1. Si0.75Ge0.125Sn0.125/Ge0.09375Si0.90625 heterojunction (substrate: Si0.4375Ge0.5625(001)): ML-HSE06 + SOC (remark: this method failed a lab check) conduction band lineup (second layer measured from the first layer) -0.3 eV
2. Hf(AsO4)Cl (C2/m, monoclinic), at 300 K: ML-r2SCAN meta-GGA κ_L (isotopically pure) 4 W/mK
3. kesterite AgCuZnSnS4, substitutional strontium impurity at the silver site (SrAg): ML-r2SCAN+rVV10 with HSE06 band edges (remark: further charges may be stable) E(+/0) - E_VBM 1.3 eV
4. CaAl6Cu2O12 (P-1): ML-r2SCAN meta-GGA estimated VBM–CBM gap 1.4 eV